Predictions of a model fitted to DFT for possibly hypothetical materials (not simulated directly).

We ran ML-r²SCAN+rVV10 on amorphous P74Ca26 oxide (remark: a learned potential made the glass) and found that its material density is 2.74 g/cm3.
We ran ML-r²SCAN+rVV10 on amorphous GeSbS (atomic ratio Ge:Sb:S = 31:43:26) (remark: a learned potential made the glass) and found that its material density is 5.01 g/cm3.
We ran ML-r²SCAN+rVV10 on amorphous GeSiS (atomic ratio Ge:Si:S = 26:13:61) (remark: a learned potential made the glass) and found that its material density is 2.59 g/cm3.
We ran ML-r²SCAN+rVV10 on amorphous Si–Mg–O–N (34.5 at.% Si, 9.7 at.% Mg, 9.5 at.% O and 46.2 at.% N) (remark: a learned potential made the glass) and found that its material density is 2.95 g/cm3.
We ran ML-r²SCAN+rVV10 on amorphous Hf–Si–Zr–Al–O (13.6 at.% Hf, 12.5 at.% Si, 4.4 at.% Zr, 3.4 at.% Al and 66.1 at.% O) (remark: a learned potential made the glass) and found that its material density is 5.60 g/cm3.
We ran ML-r²SCAN+rVV10 on amorphous Ta–La–O–N (25.1 at.% Ta, 5.9 at.% La, 64.2 at.% O and 4.8 at.% N) (remark: a learned potential made the glass) and found that its material density is 7.63 g/cm3.
We ran ML-r²SCAN+rVV10 on amorphous Ge18In28S38Te16 (remark: a learned potential made the glass) and found that its material density is 4.89 g/cm3.
When ZrNiCaCo glass (atomic ratio Zr:Ni:Ca:Co = 62:21:10:7) is calculated with ML-r2SCAN (remark: a learned potential made the glass), the material density is 6.23 g/cm3.
We ran ML-r²SCAN+rVV10 on amorphous Hf–Si–O–N (24.2 at.% Hf, 14.2 at.% Si, 30.8 at.% O and 30.8 at.% N) (remark: a learned potential made the glass) and found that its material density is 7.59 g/cm3.
When amorphous Sn35Zn36Zr24S5 oxide is calculated with ML-r²SCAN+rVV10 (remark: a learned potential made the glass), the material density is 5.82 g/cm3.
We ran ML-r²SCAN+rVV10 on amorphous GeTeSe (atomic ratio Ge:Te:Se = 11:66:23) (remark: a learned potential made the glass) and found that its material density is 5.28 g/cm3.
We ran ML-r²SCAN+rVV10 on amorphous Ti–Ge–W–O (22.5 at.% Ti, 6.1 at.% Ge, 3.5 at.% W and 67.8 at.% O) (remark: a learned potential made the glass) and found that its material density is 4.29 g/cm3.
We ran ML-r²SCAN+rVV10 on amorphous Sn–In–Mg–O (22.5 at.% Sn, 7.7 at.% In, 6.6 at.% Mg and 63.2 at.% O) (remark: a learned potential made the glass) and found that its material density is 6.23 g/cm3.
We ran ML-r²SCAN+rVV10 on amorphous Hf–Nb–Zr–O–N (16.7 at.% Hf, 12.6 at.% Nb, 4.8 at.% Zr, 49.5 at.% O and 16.5 at.% N) (remark: a learned potential made the glass) and found that its material density is 7.44 g/cm3.
We ran ML-r²SCAN+rVV10 on amorphous Si87Ti13 oxide (remark: a learned potential made the glass) and found that its material density is 2.32 g/cm3.
We ran ML-r²SCAN+rVV10 on amorphous Si–Al–Zr–O–N (26.1 at.% Si, 9.8 at.% Al, 3.1 at.% Zr, 36.6 at.% O and 24.4 at.% N) (remark: a learned potential made the glass) and found that its material density is 3.06 g/cm3.
When amorphous Co58Nb26Si16 oxide is calculated with ML-r²SCAN+rVV10 (remark: a learned potential made the glass), the material density is 4.52 g/cm3.
We ran ML-r²SCAN+rVV10 on amorphous Al40La30Hf30 oxide (remark: a learned potential made the glass) and found that its material density is 6.24 g/cm3.
When amorphous Pb–Al–Ti–O (21.4 at.% Pb, 13.7 at.% Al, 7.7 at.% Ti and 57.3 at.% O) is calculated with ML-r²SCAN+rVV10 (remark: a learned potential made the glass), the material density is 6.34 g/cm3.
We ran ML-r2SCAN on CaTiY glass (atomic ratio Ca:Ti:Y = 67:21:12) (remark: a learned potential made the glass) and found that its material density is 2.17 g/cm3.
When amorphous SiTeSe (atomic ratio Si:Te:Se = 61:18:21) is calculated with ML-r²SCAN+rVV10 (remark: a learned potential made the glass), the material density is 3.48 g/cm3.
When amorphous Si43K28Cr18Na11 oxide is calculated with ML-r²SCAN+rVV10 (remark: a learned potential made the glass), the material density is 2.67 g/cm3.
We ran ML-r²SCAN+rVV10 on amorphous Hf58La24Ti14Si4 oxide (remark: a learned potential made the glass) and found that its material density is 7.63 g/cm3.
We ran ML-r²SCAN+rVV10 on amorphous Ti–Ba–O (20.9 at.% Ti, 18.6 at.% Ba and 60.5 at.% O) (remark: a learned potential made the glass) and found that its material density is 4.64 g/cm3.
We ran ML-r²SCAN+rVV10 on amorphous Si–Zr–Sr–O–N (19.6 at.% Si, 14 at.% Zr, 6.4 at.% Sr, 32.4 at.% O and 27.6 at.% N) (remark: a learned potential made the glass) and found that its material density is 4.11 g/cm3.
When amorphous BPTeSe (atomic ratio B:P:Te:Se = 42:10:11:37) is calculated with ML-r²SCAN+rVV10 (remark: a learned potential made the glass), the material density is 3.99 g/cm3.
When amorphous Hf–La–Ta–Sc–O (20.7 at.% Hf, 7.1 at.% La, 4.8 at.% Ta, 1.4 at.% Sc and 66 at.% O) is calculated with ML-r²SCAN+rVV10 (remark: a learned potential made the glass), the material density is 8.38 g/cm3.
When amorphous S61Zn15Sr13Ta11 oxide is calculated with ML-r²SCAN+rVV10 (remark: a learned potential made the glass), the material density is 3.82 g/cm3.
When amorphous Nb–Zr–O–N (25.3 at.% Nb, 6.3 at.% Zr, 53.3 at.% O and 15 at.% N) is calculated with ML-r²SCAN+rVV10 (remark: a learned potential made the glass), the material density is 4.98 g/cm3.
We ran ML-r²SCAN+rVV10 on amorphous W–Te–O–N (29 at.% W, 1.5 at.% Te, 28.5 at.% O and 41 at.% N) (remark: a learned potential made the glass) and found that its material density is 8.41 g/cm3.
We ran ML-r²SCAN+rVV10 on amorphous SnAsTe (atomic ratio Sn:As:Te = 29:16:55) (remark: a learned potential made the glass) and found that its material density is 5.80 g/cm3.
We ran ML-r²SCAN+rVV10 on amorphous Zr–La–Y–O (19.8 at.% Zr, 10.8 at.% La, 5.4 at.% Y and 64 at.% O) (remark: a learned potential made the glass) and found that its material density is 5.68 g/cm3.